These calculated values have been blurred a little, so none is exact

- zinc-blende ZnTe, P on Te's site next to interstitial H: approximate HSE06 0/-2 ionization level above the VBM 1.55 eV
- zinc-blende GaAs in F-43m, O_As-Te_As complex: approximate HSE06 (remark: the host may rearrange around O_As–Te_As(0)) neutral complex dissociation energy 1.18 eV
- C-type Sc2O3, Al_Sc-N_O pair: approximate HSE06 (remark: the host may rearrange around Al_Sc–N_O(+3)) pair binding energy (Al_Sc(0) + N_O(+3) → Al_Sc–N_O(+3)) 1.07 eV
- 4H-SiC in P6_3mc, hexagonal, vanadium replacing silicon complexed with phosphorus replacing silicon: approximate DFT-HSE06 Eb (positive if bound) for Fermi energy at the valence band edge -0.28 eV
- monoclinic HfO2 in P21/c, N-on-O substitution in the first coordination shell of one Cu atom in an interstitial position: approximate HSE06 binding energy for all-neutral constituents 4.45 eV
- rutile SnO2 in P42/mnm, nearest-neighbor pair of a V_O vacancy and niobium in place of one tin atom: approximate HSE06 transition level above valence band (+3/+1) 2.02 eV
- α-quartz SiO2, F interstitial and the C-on-Si substitution on neighbouring sites: approximate HSE06 (remark: C_Si–F_i(0) can rearrange into a lower defect; C_Si–F_i can rearrange into a lower defect; F_i can rearrange into a lower defect) neutral complex dissociation energy 1.37 eV
- zinc-blende SiGe in F-43m, substitutional Sb on the Si site as a nearest neighbour of the V_Ge defect, an ordered alloy: approximate HSE06 (remark: Sb_Si–v_Ge(0) can rearrange into a lower defect; Sb_Si–v_Ge(-1) can rearrange into a lower defect; Sb_Si–v_Ge can rearrange into a lower defect) position of the 0/-1 level above the VBM 0.44 eV
- zircon-type HfSiO4, Ti replacing a Hf atom paired with the O vacancy: approximate HSE06 binding energy associated with Ti_Hf(0) + v_O(+1) → Ti_Hf–v_O(+1) 0.99 eV
- wurtzite GaN in P63mc, vacant Ga site beside Ge substituting for Ga: approximate HSE06 binding energy (positive if they attract) (between neutral defects) 2.79 eV
- β-Ga2O3 in C2/m, vacancy on the oxygen site: approximate HSE06 location of ε(+2/0) above the valence band edge 2.8 eV
- Nb in Im-3m, Ru migration by the vacancy mechanism, bcc, on Nb's site, paired with a vacancy of Nb: approximate r2SCAN migration barrier (in all three dimensions) 1.43 eV
- wurtzite AlN, Hf on Al's site next to a vacancy of N: approximate HSE06 energy lowering upon pairing, Hf_Al(+1) + v_N(0) → Hf_Al–v_N(+1) 0.61 eV
- tungstenite (WS2) in P63/mmc, substitutional N on the S site next to an empty W lattice site: approximate HSE06 (remark: N_S–v_W(-3) may not be converged) -2/-3 level relative to the VBM 1.28 eV
- HfZrO4 in Pc, nearest-neighbor pair of Ti in place of one Hf atom and Al replacing a Hf atom, an ordered alloy: approximate HSE06 (remark: Al_Hf–Ti_Hf can rearrange into a lower defect) charge-conserving binding energy for Al_Hf(-1) + Ti_Hf(0) → Al_Hf–Ti_Hf(-1) 0.03 eV
- 2H-WSe2, W vacancy and a single Ta atom replacing W side by side: approximate HSE06 binding energy evaluated at mid-gap 0.04 eV
- C in Fd-3m, Al_C-As_C complex: approximate HSE06 transition level for +1/0 relative to the VBM 1.21 eV
- TiO2 in I41/amd, Mo migration by the interstitial mechanism, anatase, charge +6: approximate r2SCAN hopping barrier for long-range diffusion (in all three dimensions) 2.71 eV
- bixbyite In2O3 in Ia-3, Ga_In-Ti_In pair: approximate HSE06 complex binding energy, Ga_In(0) + Ti_In(+1) → Ga_In–Ti_In(+1) -0.02 eV
- Al2O3, Ca_Al-V_Al pair in the -4 charge state, θ-phase: approximate HSE06 (remark: r2SCAN's barrier changed by +0.33 eV from the smaller supercell to the larger, so it may not be converged in the cell's size) hopping barrier for long-range diffusion (along [0 1 0]) 3.24 eV
- silicon, B_Si-B_Si complex: approximate HSE06 0/-2 level, VBM-referenced 0.11 eV
- NiSi2 in Fm-3m, Ni-site In with an adjacent Ni vacancy, fluorite-type: approximate r2SCAN (remark: In r2SCAN the search met a form with two or more host atoms on other elements' sites, 3.3 eV under the path's top) migration barrier (in all three dimensions) 4.13 eV
- monoclinic ZrO2, Ge substituting for Zr with a single Y atom replacing Zr as its nearest neighbour: approximate HSE06 pair binding energy (Ge_Zr(0) + Y_Zr(-1) → Ge_Zr–Y_Zr(-1)) 0.37 eV
- GeO2 in P3121, Ta interstitial carrying total charge +5, α-quartz: approximate r2SCAN (remark: r2SCAN's barrier changed by +0.38 eV from the smaller supercell to the larger, so it may not be converged in the cell's size) migration energy (in all three dimensions) 1.73 eV